| crystal | symmetry | case | functional | remark | result |
|---|---|---|---|---|---|
| Al(OH)3 | P63/m | (11-20) surface, from the bulk band edges | ML-HSE | - | ionisation energy 7.7 eV |
| Y6NiSbPd2 | P-6m2 | - | ML-r²SCAN | - | shear modulus 23 GPa |
| film of Zr2Cu on AlN (0001) | - | - | ML-r2SCAN with HSE06 band edges | this method failed a lab check | n-type SBH 2.9 eV |
| glassy Al44Cu56 | - | - | ML-r²SCAN | a learned potential made the glass | energy of formation ΔE_f -0.1 eV/atom |
| Te3O | R-3 | (11-20) surface | ML-r²SCAN | - | specific surface energy 0.1 J m-2 |
| monoclinic KPrSiS4 | P21, no. 4 | phosphorus replacing sulfur (P_{S}), at the allowed chemical potentials that minimize its formation energy | ML-r2SCAN with HSE06 band edges | further charges may be stable | formation energy (E_F = E_g/2) 1.5 eV |
| monoclinic AgMg2ScS4(010) | Cm, no. 8 | - | an ML model of the study of adsorption in HSE06 (starting from r2SCAN's structures) | - | energy of adsorption of CO from the Heyd–Scuseria–Ernzerhof (HSE06) functional -0.6 eV |
| rhombohedral ordered Mg0.2Cd0.8S | R3m, no. 160 | lithium replacing cadmium (Li_{Cd}), at the allowed chemical potentials that minimize its formation energy | ML-r2SCAN+rVV10 with HSE06 band edges | further charges may be stable | formation energy (E_F = E_g/2) 0.3 eV |
| CuPd(110) on V-ended SrVO3(001) (cubic perovskite structure) | - | - | ML-r2SCAN+rVV10 | this method failed a lab check | ideal work of separation 1.5 J m-2 |
| hexagonal Ra5P3H | P63/mcm, no. 193 | - | ML-r²SCAN | - | predicted E_gap 1.0 eV |
| monoclinic ZnInAl2Sb3Se | Pm, no. 6 | temperature: 300 | ML-r²SCAN | - | isotopically pure average lattice thermal conductivity at 300 K (r2SCAN, BTE) 8 W m-1 K-1 |
| Ca2Ag2Cu | Fdd2 | - | ML-r²SCAN | - | plasma frequency ω_p 3.7 eV |